Machine-learning estimates, not calculations

Within surrogate HSE06, a single S vacancy next to the S_W substitutional defect in tungstenite (WS2) (P63/mmc) is found to have a binding energy of the -1 complex of 0.83 eV.
Within estimated HSE06, one N atom in an interstitial position as a nearest neighbour of the O_i defect in β-Ga2O3 is found to have a binding energy (positive if they attract) (N_i(-1) + O_i(-2) → N_i–O_i(-3)) of 0.04 eV.
Within ML-predicted HSE06, a manganese atom at an interstitial site beside a vacant oxygen site in α-Al2O3 is found to have a binding energy (positive if they attract) (Fermi level at the valence band's top) of -2.27 eV.
A Li_i interstitial beside a Nb_Hf substitution in monoclinic HfO2 was studied in ML-estimated HSE06 (remark: shallow levels aren't counted), where its thermodynamic +1/0 level above the valence band equals 4.15 eV.
Within ML-HSE06, the Ge_Zr-Cr_i complex in monoclinic ZrO2 is found to have a stabilization energy of the pair in Ge_Zr(0) + Cr_i(0) → Ge_Zr–Cr_i(0) of 1.3 eV.
A nearest-neighbor pair of a zirconium vacancy and strontium in place of one hafnium atom in Hf0.5Zr0.5O2 in hafnia's polar orthorhombic form, with Hf and Zr in alternate (001) planes was studied in surrogate HSE06, where its complex binding energy for total charge -4 equals 0.48 eV.
Interstitial Au with charge +1 in YF3 (orthorhombic) was studied in ML-r2SCAN, where its migration energy equals 1.18 eV.
Substitutional Ga on the N site immediately neighbouring P on the N sublattice in wurtzite GaN was studied in ML-HSE06, where its binding energy (positive if they attract) (Fermi level at the valence band's top) equals 0.51 eV.
F on the O site next to Mn at a La site in hexagonal La2O3 was studied in ML-HSE06, where its pair binding energy at total charge +3 equals 0.02 eV.
Within ML-estimated r2SCAN, La hopping via vacancies in ZnTe (F-43m) (zinc-blende, on Zn's site, paired with a vacancy of Zn, charge -1) is found to have a long-range migration barrier of 1.67 eV.
Substitutional Mo on the In sublattice paired with a Cr_i interstitial in bixbyite In2O3 was studied in surrogate HSE06 (remark: shallow levels aren't counted), where its transition level above valence band (+5/+4) equals 0.99 eV.
Within ML-HSE06, the B_Si-F_C pair in 4H-SiC is found to have a binding energy at E_F = the conduction band's bottom of 1.25 eV.
Pt_int with charge +2 in InP (zinc-blende) was studied in ML-predicted HSE06, where its migration barrier equals 1.17 eV.
Within estimated HSE06, a Na interstitial beside Li replacing an Al atom in rhombohedral LaAlO3 is found to have a binding energy evaluated at the valence band's top of 0.13 eV.
Within ML-predicted HSE06, the Pd-on-Si substitution directly beside S substituting for Si in c-Si (remark: shallow levels aren't counted) is found to have a transition level for +1/0 relative to the VBM of 0.67 eV.
Within estimated r2SCAN, the +2 state of the S_C–V_C complex in diamond is found to have a migration barrier of 7.96 eV.
A defect pair of a C substitutional on Al and vanadium in an interstitial position in aluminum nitride was studied in surrogate HSE06, where its pair binding energy for C(Al)^• + vanadium(i)^• ⇌ (C(Al)–vanadium(i))^•• (positive means attraction) equals 1.68 eV.
La in place of one B atom paired with substitutional Y on the B sublattice in h-BN was studied in ML-predicted HSE06, where its complex binding energy, La_B(+2) + Y_B(+1) → La_B–Y_B(+3) equals 0.79 eV.
A P atom occupying a F site beside Mg replacing a Ca atom in fluorite CaF2 was studied in surrogate HSE06, where its binding energy with pair and constituents neutral equals 0.89 eV.
Within estimated HSE06, Ca replacing a Zn atom paired with a F interstitial in wurtzite ZnO is found to have a defect-pair binding energy for Ca_Zn(0) + F_i(0) → Ca_Zn–F_i(0) of 0.59 eV.
Within ML-predicted HSE06, Ag on Si's site next to interstitial O in alpha-quartz SiO2 (remark: shallow levels aren't counted) is found to have a transition level for -3/-5 relative to the VBM of 5.79 eV.
Vacancy-mediated Sb_Ge (V_Ge partner) carrying total charge 0 in Ge (Fd-3m) (diamond-cubic) was studied in ML-HSE06, where its kinetic barrier to long-range diffusion equals 0.9 eV.
A complex of a Li atom occupying a Sr site and a W atom occupying a Ti site in tetragonal SrTiO3 was studied in ML-HSE06 (remark: shallow levels aren't counted), where its transition level above valence band (0/-1) equals 3.37 eV.
Within ML-estimated r2SCAN, interstitial P carrying total charge -1 in bulk 2H-MoS2 is found to have a migration barrier of 0.96 eV.
One C atom in place of a host P atom with Mg on the Ga sublattice as its nearest neighbour in zinc-blende GaP was studied in ML-HSE06, where its binding energy at E_F = mid-gap equals -0.36 eV.
Within ML-estimated HSE06, interstitial Cr diffusion in GeO2 (P3121) (α-quartz, charge 0) is found to have a migration energy of 1.11 eV.